formula & symmetry & system & method & result \\
\hline
P4 Pt1 Te8 Ti8 & R3m & (0001)-oriented surface & ML-DFT (r2SCAN) & adsorption energy of F by r2SCAN 0.75 eV \\
As3 Ni3 Sr1 & Pm-3n & (321)-oriented surface & ML-RPBE & adsorption energy of N by RPBE 0.89 eV \\
S5 Sn1 Tm2 & Imm2 & (011)-oriented surface & an ML model of the study of adsorption in HSE06+D4 (starting from r2SCAN+rVV10's structures) & adsorption energy of S by HSE06+D4 0.23 eV \\
Ir1 Ru1 Zn1 & Pnma & (101)-oriented surface & an ML model of the study of adsorption in HSE06+D4 (starting from r2SCAN's structures) & adsorption energy of H by HSE06+D4 -0.80 eV \\
Ga1 N1 V3 & Cmcm & (130)-oriented surface & an ML model of the study of adsorption in HSE06 (starting from r2SCAN's structures) & adsorption energy of Cl by HSE06 -2.00 eV \\
Co1 In1 Mn2 N1 & P4/mmm & (001)-oriented surface & an ML model of the study of adsorption in HSE06+D4 (starting from r2SCAN's structures) & adsorption energy of OH by HSE06+D4 -0.40 eV \\
Be2 Mg1 Se3 & Cmc2$_{1}$ & (010)-oriented surface & ML-DFT (r2SCAN) & adsorption energy of H by r2SCAN 1.69 eV \\
Li2 Mg3 Sn2 & R3m & (12-32)-oriented surface & ML-RPBE & adsorption energy of OH by RPBE -1.43 eV \\
Al2 As1 P1 & P-4m2 & (001)-oriented surface & ML-DFT (r2SCAN) & adsorption energy of O by r2SCAN 0.01 eV \\
In3 Ir3 O8 & R-3m & (0001)-oriented surface & ML-RPBE & adsorption energy of H by RPBE -0.65 eV \\
Cr1 Hf1 Pt1 & Pnma & (210)-oriented surface & ML-RPBE & adsorption energy of O by RPBE -2.12 eV \\
Au7 In3 Pd8 & Amm2 & (131)-oriented surface & ML-RPBE & adsorption energy of HCOO by RPBE -0.51 eV \\
Br3 Cu1 P1 S7 & P6$_{3}$ & (11-20)-oriented surface & ML-DFT (r2SCAN) & adsorption energy of NH3 by r2SCAN -0.83 eV \\
NiMn2S4 & Imma & (110) surface & ML-RPBE & adsorption energy of C by RPBE 3.43 eV \\
In1 Ni1 Pt1 Zr1 & F-43m & (211)-oriented surface & ML-RPBE & adsorption energy of S by RPBE -2.32 eV \\
Zr22N29 & C2/m & (40-1) surface & ML-RPBE & adsorption energy of Cl by RPBE -1.03 eV \\
TaNbCoN & C2/m & (010) surface & an ML model of the study of adsorption in HSE06 (starting from r2SCAN's structures) & adsorption energy of F by HSE06 -2.11 eV \\
Ni8SbZn2 & C2/m & (001) surface & ML-DFT (r2SCAN) & adsorption energy of H by r2SCAN -0.57 eV \\
Ca6 In1 Si2 & Immm & (001)-oriented surface & ML-RPBE & adsorption energy of CO by RPBE -1.12 eV \\
Ca1 Fe2 Ga10 Mg1 Ni2 & Immm & (114)-oriented surface & ML-RPBE & adsorption energy of N by RPBE 0.05 eV \\
YNb4Te8 & P-6m2 & (0001) surface & ML-RPBE & adsorption energy of H by RPBE -0.26 eV \\
Ge1 O6 Sr1 Te1 & P312 & (11-22)-oriented surface & ML-RPBE & adsorption energy of H by RPBE -0.94 eV \\
Hf3 Mg1 N4 & Pm-3m & (100)-oriented surface & ML-DFT (r2SCAN) & adsorption energy of H by r2SCAN -0.47 eV \\
Ca3 In1 Mg5 Sn4 & I4/mmm & (001)-oriented surface & ML-RPBE & adsorption energy of N by RPBE 0.59 eV \\
Ca3Zr2Sb2P3Pd5 & P4/mmm & (111) surface & ML-DFT (r2SCAN) & adsorption energy of O by r2SCAN -1.26 eV \\
Ge1 Hf1 Mn1 S4 & Imma & (011)-oriented surface & ML-RPBE & adsorption energy of H by RPBE 0.18 eV \\
zircon-type hafnium orthosilicate & - & (100)-oriented surface & an ML model of the study of adsorption in HSE06 (starting from r2SCAN+rVV10's structures) & adsorption energy of CO by HSE06 -0.34 eV \\
Ca8Au2Sn & C2/m & (001) surface & ML-RPBE & adsorption energy of Cl by RPBE -2.88 eV \\
As2 Mn2 Sr1 & I4/mmm & (103)-oriented surface & ML-DFT (r2SCAN) & adsorption energy of HCOO by r2SCAN -2.20 eV \\
Co1 O6 Sr4 & R-3c & (11-20)-oriented surface & ML-RPBE & adsorption energy of N by RPBE 1.75 eV \\
Ca3 Hf2 O7 & I4/mmm & (100)-oriented surface & an ML model of the study of adsorption in HSE06+D4 (starting from r2SCAN's structures) & adsorption energy of O by HSE06+D4 1.80 eV \\
As1 La1 Mg1 & P6$_{3}$/mmc & (10-12)-oriented surface & an ML model of the study of adsorption in HSE06 (starting from r2SCAN's structures) & adsorption energy of S by HSE06 -3.05 eV \\